Estimated by a model fitted to DFT

ML-predicted r2SCAN+rVV10 run on TiSb2(101) (I4/mcm) on a Ni2In3(10-10) (P-3m1) substrate finished: work of separation = 2 J/m²
ML-predicted r2SCAN+rVV10 run on Zn3Mo2O9(001) (P2_1/m) on a TeO2(110) (P4_12_12) substrate finished: work of separation = 0.93 J/m²
ML-predicted r2SCAN+rVV10 run on Fd-3m Bi2Ir2O7(111) on P-31m InSiTe3(0001) (remark: this method failed a lab check: work of separation) finished: work of separation = 0.67 J/m²
ML-predicted r2SCAN+rVV10 run on P63/mcm Zr5Ge3(0001) on P63/mmc Pt2Si3(0001) finished: work of separation = 3.19 J/m²